Surrogate-model predictions

* monoclinic HfO2 (space group P21/c), As on Hf's site next to F on O's site: ML-estimated DFT-HSE06 (remark: shallow levels aren't counted) transition level above valence band (+2/0) 3.01 eV